Machine-learning estimates, not calculations

compound & system & theory & remark & energy of the -1/-3 transition below the conduction band bottom [eV] \\
\hline
rhombohedral LaAlO3 & B_La-Sr_La pair & ML-estimated HSE06 & shallow levels aren't counted & 0.69 \\